TiFe<sub>2</sub>F<sub>8</sub> (C2/m) | ML-r2SCAN shifted to the HSE06 gap | long-wavelength birefringence: 0.123
RaZrP<sub>2</sub>O<sub>8</sub> (P-3) | ML-r2SCAN shifted to the HSE06 gap | long-wavelength birefringence: 0.0210
C<sub>2</sub>H<sub>4</sub>K<sub>2</sub>N<sub>2</sub>O<sub>5</sub> (P2<sub>1</sub>/c) | ML-r2SCAN+rVV10 shifted to the HSE06 gap | long-wavelength birefringence: 0.186
Sr<sub>3</sub>OF<sub>6</sub> (P1) | ML-r2SCAN+U shifted to the HSE06 gap | long-wavelength birefringence: 0.050
PtK<sub>2</sub>Cl<sub>3</sub>F (Amm2) | ML-r2SCAN+rVV10 shifted to the HSE06 gap | long-wavelength birefringence: 0.192
Zr<sub>2</sub>Mo<sub>3</sub>O<sub>12</sub> (R-3) | ML-r2SCAN shifted to the HSE06 gap | long-wavelength birefringence: 0.040
RuYCaHgO<sub>6</sub> (Pc) | ML-r2SCAN shifted to the HSE06 gap | long-wavelength birefringence: 0.072
SrAl2GeO6 (P312) | ML-r2SCAN shifted to the HSE06 gap | long-wavelength birefringence: 0.0237
RhCoMg<sub>3</sub>O<sub>6</sub> (P-1) | ML-r2SCAN+U shifted to the HSE06 gap | long-wavelength birefringence: 0.57
Cr<sub>5</sub>KS<sub>8</sub> (Cm) | ML-r2SCAN shifted to the HSE06 gap | long-wavelength birefringence: 0.144
Pt<sub>2</sub>SrS<sub>4</sub> (P2<sub>1</sub>/m) | ML-r2SCAN+rVV10 shifted to the HSE06 gap | long-wavelength birefringence: 0.226
YKSe<sub>2</sub> (R-3m) | ML-r2SCAN+rVV10 shifted to the HSE06 gap | long-wavelength birefringence: 0.116
HgTl2SmCl6 (R3) | ML-r2SCAN+rVV10 shifted to the HSE06 gap | long-wavelength birefringence: 0.034
Y<sub>2</sub>MnS<sub>4</sub> (C2/m) | ML-r2SCAN shifted to the HSE06 gap | long-wavelength birefringence: 0.073
Zn<sub>2</sub>V<sub>3</sub>Ti<sub>2</sub>AsO<sub>16</sub> (Cm) | ML-r2SCAN shifted to the HSE06 gap | long-wavelength birefringence: 0.105
IrCoP4O12 (C2/c) | ML-r2SCAN+U shifted to the HSE06 gap | long-wavelength birefringence: 0.033
TlCaNaClF<sub>11</sub> (I4/mmm) | ML-r2SCAN shifted to the HSE06 gap | long-wavelength birefringence: 0.040
InFeBaO<sub>4</sub> (Cmcm) | ML-r2SCAN+U shifted to the HSE06 gap | long-wavelength birefringence: 0.088
Li4SbO4F (Cc) | ML-r2SCAN shifted to the HSE06 gap | long-wavelength birefringence: 0.0255
NbOF<sub>3</sub> (niobium oxide trifluoride) (P2<sub>1</sub>2<sub>1</sub>2<sub>1</sub>) | ML-r2SCAN shifted to the HSE06 gap | long-wavelength birefringence: 0.114
RbO2 (P21/c) | ML-r2SCAN shifted to the HSE06 gap | long-wavelength birefringence: 0.179
CaSr<sub>7</sub>Ba<sub>24</sub>O<sub>32</sub> (R3m) | ML-r2SCAN shifted to the HSE06 gap | long-wavelength birefringence: 0.0019
Be<sub>2</sub>Mg<sub>3</sub>H<sub>10</sub> (C2) | ML-r2SCAN shifted to the HSE06 gap | long-wavelength birefringence: 0.030
AuAsNTe (P2<sub>1</sub>) | ML-r2SCAN shifted to the HSE06 gap | long-wavelength birefringence: 0.61